This thesis concerns DyH4I2.94Br0.06O11, which has an ML-estimated energy gap of 3.8 eV.